Machine-learning estimates, not calculations

- monoclinic HfO2, C at a site normally held by Hf paired with an interstitial H atom at nearest-neighbour distance: ML-HSE06 (remark: shallow levels aren't counted) +3/+2 charge-state transition energy above the VBM 0.23 eV
- c-BN, Al on B's site next to interstitial O: surrogate HSE06 (remark: shallow levels aren't counted) 0/-2 thermodynamic level (from VBM) 3.99 eV
- zircon-type HfSiO4, B on Si's site next to interstitial Cl: ML-HSE06 (remark: shallow levels aren't counted) (+2/+1) level measured from the valence band maximum 0.38 eV
- rutile TiO2, extra, interstitial C atom beside an Al atom occupying a Ti site: ML-estimated HSE06 (remark: shallow levels aren't counted) ε(0/-1) − E_V 2.81 eV